Values estimated by a neural network for materials that may not exist

According to ML-DFT (r2SCAN), Sc3Zn2Ga3 (10-10) (P6_3/mcm) has a vacuum work function of 3.8 eV.